This document contains no calculations or measurements, only machine-learned estimates of what each named method would give. Some random noise has been added.

Modelling SrTiO3 (I4/mcm) with an extra Zr atom between lattice sites sitting right next to Hf occupying one Ti site (remark: all defects neutral) with ML-HSE06, one finds that the defect-defect binding energy is 0.5 eV.
The segregation energy (dopant energy at the best interface site minus that inside the semiconductor) for an extra N atom between lattice sites sitting between the Sn film and the Ge(111) surface (remark: an idealized interface), according to ML-r2SCAN, is about -1.3 eV.
The predicted neutral complex binding energy for a complex of interstitial C and an extra Cl atom between lattice sites at nearest-neighbour separation in Ge, using ML-HSE06, is 1.00 eV.
For the defect binding energy (pair and separate parts all uncharged, positive means bound) for the nearest-neighbour pair of a vacant Ge site and Fe at an interstitial site in SiGe, ordered as zinc blende (the real alloy is random), the ML-HSE06 value is 3.4 eV.
We report the ML-r2SCAN+rVV10 work of separation after relaxation for Co(0001)/N-ended MoN(11-20) (δ-MoN structure) with 1.2e15 Cl atoms per square centimetre between film and substrate (remark: this method has passed no lab check, and failed one on pairs that react) as 0.7 J/m².
Estimated binding energy (separated minus paired, all defects neutral) for the Ni interstitial next to Se occupying one Ge site in SiGe (ML-HSE06): 0.68 eV.
If you need the binding energy of the added interstitial for a cluster of four As substituted next to a vacancy in Si (Fd-3m) after capturing an interstitial Al atom (remark: all defects neutral), ML-HSE06 gives 4.0 eV.
